Values estimated by a neural network

PrClF₂ (P3m1)
functional: ML-r2SCAN+rVV10
effective mass of electrons: 2.8 m_e

Ca3BiP (Pnma)
functional: ML-r2SCAN+rVV10
effective mass of electrons: 0.29 m_e

Rb2KSbBr6 (R-3m)
functional: ML-r2SCAN meta-GGA
effective mass of electrons: 0.80 m_e

Ta3Ir2PtAl2Sb (P-4m2)
functional: ML-r2SCAN meta-GGA
effective mass of electrons: 0.34 m_e

FrNaSnF6 (Pbcn)
functional: ML-r2SCAN meta-GGA
effective mass of electrons: 0.61 m_e

La2Th5Bi3O15 (C2)
functional: ML-r2SCAN meta-GGA
effective mass of electrons: 0.92 m_e

Cs3RhF6 (R-3)
functional: ML-r2SCAN meta-GGA
effective mass of electrons: 9.3 m_e

FrCaPrCl₆ (P3̄1c)
functional: ML-r2SCAN+rVV10
effective mass of electrons: 6.6 m_e

Rb₃Sr₂NpS₆ (Pna2₁)
functional: ML-r2SCAN+rVV10
effective mass of electrons: 7.8 m_e

YSbO₃ (Pnma)
functional: ML-r2SCAN+U
effective mass of electrons: 1.00 m_e

Mg₃Al₂ZrO₈ (P2/m), carriers: electrons
functional: ML-HSE06 with spin-orbit coupling where it matters, over all directions
effective mass of electrons: 0.83 m_e

Cd₂SiS₄ (I4̄2m)
functional: ML-r2SCAN meta-GGA
effective mass of electrons: 0.28 m_e

Rb₂GeO₃ (Cmc2₁)
functional: ML-r2SCAN meta-GGA
effective mass of electrons: 0.44 m_e

K₄Ba₂SrHf₂Te₁₂Pb₃ (P1̄)
functional: ML-r2SCAN+rVV10
effective mass of electrons: 0.76 m_e

WIr₆O₁₂ (R3̄)
functional: ML-r2SCAN meta-GGA
effective mass of electrons: 3.0 m_e

Ag₃SbSe₃ (R3̄)
functional: ML-r2SCAN+rVV10
effective mass of electrons: 0.32 m_e

trirutile-type Li₂GeF₆
functional: ML-r2SCAN meta-GGA
effective mass of electrons: 0.82 m_e

GeS2 (I-42d)
functional: ML-r2SCAN meta-GGA
effective mass of electrons: 0.87 m_e

RbPbPSe₄ (P2₁2₁2₁)
functional: ML-r2SCAN+rVV10
effective mass of electrons: 0.95 m_e

Cs₃Ga₂YTe₆ (C2/c)
functional: ML-r2SCAN+rVV10
effective mass of electrons: 0.59 m_e

RaPa3Fe3SiSe12O3 (Cmmm)
functional: ML-r2SCAN meta-GGA
effective mass of electrons: 9.4 m_e

Cs3Pb2NpSe6 (C2/m)
functional: ML-r2SCAN+rVV10
effective mass of electrons: 8.1 m_e

SrThO₃ (P4mm)
functional: ML-r2SCAN meta-GGA
effective mass of electrons: 0.53 m_e

Rb2YBiSe4 (P2/m)
functional: ML-r2SCAN+rVV10
effective mass of electrons: 0.37 m_e

C₈H₈Br₂CoN₄ (I4₁22)
functional: ML-r2SCAN+rVV10
effective mass of electrons: 14.3 m_e

Zn₂W₃O₈ (P1̄)
functional: ML-r2SCAN+U
effective mass of electrons: 4.8 m_e

C₁₈H₁₃BrS (P1̄)
functional: ML-r2SCAN+rVV10
effective mass of electrons: 5.1 m_e

LiSr2AlS4 (P21/m)
functional: ML-r2SCAN+rVV10
effective mass of electrons: 0.50 m_e

CsNa₂BS₃ (Pmmn)
functional: ML-r2SCAN+rVV10
effective mass of electrons: 1.59 m_e

Hf₅Sc₄In₆O₂₅ (Pnma)
functional: ML-r2SCAN, without spin-orbit coupling, over all directions
effective mass of electrons: 0.47 m_e

CaMg(PO4)F (C2/c)
functional: ML-r2SCAN meta-GGA
effective mass of electrons: 0.50 m_e

LiLa(CN2)2 (C2)
functional: ML-r2SCAN meta-GGA
effective mass of electrons: 1.60 m_e